Rough figures, taken from calculations and perturbed at random

Within approximate HSE06, the Sc_Hf-Sr_Hf pair in monoclinic HfO2 in P21/c (remark: the host may rearrange around Sc_Hf–Sr_Hf(0); the host may rearrange around Sr_Hf(0)) is found to have a binding energy of the neutral pair of 1.16 eV. A complex of a C atom occupying a Si site and an O_i interstitial in diamond cubic Si was studied in approximate HSE06, where its pair binding energy (C_Si(0) + O_i(0) → C_Si–O_i(0)) equals 0.77 eV. Within approximate HSE06, Fe on the Ga sublattice in the first coordination shell of one In atom in place of a host Ga atom in wurtzite GaN is found to have a binding energy for E_F pinned at the conduction band's bottom of -0.43 eV. Within approximate HSE06, a nearest-neighbor pair of a C interstitial and Mg substituting for Si in 4H-SiC in P63mc (remark: Mg_Si–C_i can rearrange into a lower defect) is found to have a charge-neutral pair binding energy of 3.66 eV.